All results below come from a machine-learned surrogate that estimates what the named method would give; none is a calculation or measurement. Some random noise has been added.

The estimated HSE06 result for the neutral binding energy (referenced to the two isolated neutral defects, positive if pairing is favoured) of one Ag atom in an interstitial position immediately neighbouring the Nb-on-Si substitution in hafnon, HfSiO4 is 0.4 eV.
Going by estimated r2SCAN, the dopant segregation energy for the Mo3Si/Si(110) interface with one N atom in an interstitial position (remark: an idealized interface) should be -1.2 eV.
Turning to interstitial Ti added to the Sn4V cluster in Ge (remark: all defects neutral), the estimated HSE06 stepwise interstitial binding energy amounts to 2.1 eV.
For the defect-defect binding energy for one Ru atom in an interstitial position directly beside Sc at an interstitial site in rhombohedral LaAlO3 (remark: all defects neutral), the estimated HSE06 value is about 1.3 eV.
Estimated r2SCAN+rVV10 predicts the work of separation (relaxed, with the impurity staying on whichever surface gives the lower energy) for SiO2(001) (α-cristobalite structure) coated with Tl(0001), with F at a coverage of 0.25 ML at the boundary (remark: this method failed a lab check: a work of adhesion's change between two substrates) to be 1.30 J/m2.
Based on estimated r2SCAN, the interface segregation energy (referenced to the dopant inside the semiconductor, negative if the best interface site attracts it) for a single S atom replacing Si at the interface of Si(110) with an overlayer of Pd (remark: an idealized interface) is estimated at -2.36 eV.
